These calculated values have been blurred a little, so none is exact

ferroelectric orthorhombic HfO2, F atom occupying an O site next to a H atom at an interstitial site by approximate HSE06 → binding energy for E_F pinned at mid-gap 0.32 eV
alpha-Al2O3, Mg on Al's site next to N on O's site by approximate HSE06 (remark: Mg_Al–N_O(-2) is lower with its parts further apart) → binding energy (positive if they attract) (Mg_Al(-1) + N_O(-1) → Mg_Al–N_O(-2)) -0.85 eV